Within ML-r2SCAN with HSE06 band edges, SrGe on CdTe(001) (remark: this method failed a lab check) is found to have an n-type Schottky barrier height of -0.13 eV.
Within ML-r2SCAN meta-GGA, Sr2Ni5Sn4 (space group C2/m, monoclinic) is found to have a free-carrier plasma frequency of 3.28 eV.
Sn2GaCoO6 (space group I-42m, tetragonal) was studied in ML-r2SCAN+U, where its bulk modulus B equals 174 GPa.
cubic Ge(100) on a tetragonal AlInAs2(001) [zincblende (100)] substrate was studied in ML-r2SCAN+rVV10 with HSE06 band edges, where its valence-band edge of Ge above that of AlInAs2 equals 0.88 eV.